Estimates from a network trained on simulations for materials that may not exist.

ML-r²SCAN+rVV10 run on amorphous Si81Al11Sr8 oxynitride with 72% N (remark: a learned potential made the glass) finished: formation energy relative to the pure elements = -1.6 eV atom⁻¹
ML-r2SCAN meta-GGA run on MoO3 [Ama2] finished: ion-clamped dielectric constant = 4.7
ML-r²SCAN+rVV10 run on Cs2HgPo [Fm-3m, No. 225] finished: effective mass of electrons = 0.4 m₀
ML-r2SCAN meta-GGA run on Ca4Pd2In [Pbam, No. 55] finished: predicted bandgap energy = 0.0 eV
ML-r²SCAN+rVV10 run on amorphous Al94Pb6 oxide (remark: a learned potential made the glass) finished: Young's modulus = 146 GPa
ML-HSEsol run on Sr2CdO2At2 [C2/m] finished: static dielectric constant = 11
ML-HSE06 on a learned potential's paths run on La2Lu2Mg3ZnS10 [I-42m, No. 121], S hopping between interstitial positions, path: the easiest finished: barrier height for migration = 0.6 eV
ML-r²SCAN with HSE06's shift run on amorphous Zr22.3Ti6.7Ba6.4O64.5 (remark: a learned potential made the glass; this method failed a lab check) finished: predicted E_Tauc = 4.6 eV
ML-HSE06 hybrid DFT run on Zn2Sn2AsP3(0 0 1) [C2, No. 5], from the bulk band edges finished: valence band maximum below the vacuum level = 4.9 eV
ML-r²SCAN+rVV10 with HSE06 band edges run on Fm-3m BaTe(100) on R-3m RbLuSe2(10-14) finished: valence-band offset (BaTe minus RbLuSe2) = 0.3 eV
ML-r²SCAN+U run on SrTa2CdMo2Pb2O16 [P-1, No. 2] (remark: without LO-TO splitting) finished: top zone-centre optical mode = 934 cm⁻¹
ML-PBEsol + SOC run on Hf5InP3 [P6_3/mcm, No. 193] finished: bulk resistivity at room temperature = 59 uOhm cm
ML-r2SCAN meta-GGA run on CaNbF6 [P-1, No. 2] (remark: without LO-TO splitting) finished: top zone-centre optical mode = 618 cm⁻¹
ML-r²SCAN+rVV10 run on chlorothiazide (C7H6O4N3S2Cl) [P1, No. 1] finished: valence-band hole effective mass = 8 m₀
ML-r2SCAN meta-GGA run on PtRe/amorphous ZrO2 interface (remark: a learned potential made the glass; this method failed a lab check) finished: effective metal work function = 4.6 eV
ML-r²SCAN+rVV10 with HSE06 band edges run on Fm-3m BaO(100) on Pca21 HfO2(100) finished: valence-band offset (BaO minus HfO2) = 1.7 eV